Estimates for ideal, clean interfaces

Formula	Method	Remark	Result
NbIr3(111) on top of MgBr2(0001)	ML-predicted r2SCAN+rVV10	this method failed a lab check: work of separation	work of separation per unit area 0.44 J m-2
Pnma TlF3(101) on C2/c Ta2O5(110)	ML-predicted r2SCAN+rVV10	-	work of separation per unit area 1.11 J m-2
MoSi2(110) on top of rhombohedral InSe(0001)	ML-predicted r2SCAN+rVV10	this method failed a lab check: work of separation	work of separation per unit area 0.63 J m-2
FeNi(101) on top of CuAl2(110)	ML-predicted r2SCAN+rVV10	-	work of separation per unit area 3.8 J m-2
TaP(101) on top of Cu2HgGeS4(103)	ML-predicted r2SCAN+rVV10	this method failed a lab check: work of separation	work of separation per unit area 1.92 J m-2
P4/nmm SmSF(001) on I-42m Cu2HgSiTe4(001)	ML-predicted r2SCAN+rVV10	-	work of separation per unit area 0.42 J m-2
LaP(100) on top of cubic ZrO2(111)	ML-predicted r2SCAN+rVV10	-	work of separation per unit area 0.73 J m-2
Fe(110)/NiSi(011)	ML-predicted r2SCAN+rVV10	this method has passed no lab check, and failed one on pairs that react	interface separation energy 3.91 J m-2
Pnma Ru4Si3(001) on Fm-3m ScS(100)	ML-predicted r2SCAN+rVV10	-	work of separation per unit area 2.01 J m-2
HfPdSn(100) on top of ZnSnSb2(100)	ML-predicted r2SCAN+rVV10	-	work of separation per unit area 1.57 J m-2
Pm-3m FeNi3(100) on Fd-3m MgAl2O4(100)	ML-predicted r2SCAN+rVV10	this method failed a lab check: work of separation	work of separation per unit area 1.99 J m-2
Mg(0001) on top of Na2S(111)	ML-predicted r2SCAN+rVV10	this method failed a lab check: work of separation	work of separation per unit area 0.32 J m-2
PtAl(100) on top of HfRu(100)	ML-predicted r2SCAN+rVV10	-	work of separation per unit area 4 J m-2
I4/mmm Rb2HgO2(001) on F-43m ScNiSb(100)	ML-predicted r2SCAN+rVV10	-	work of separation per unit area 0.86 J m-2
TiN(100) on top of VFeSb(110)	ML-predicted r2SCAN+rVV10	this method failed a lab check: work of separation	work of separation per unit area 1.79 J m-2
PdCu3(100) on top of Al(110)	ML-predicted r2SCAN+rVV10	-	work of separation per unit area 3.39 J m-2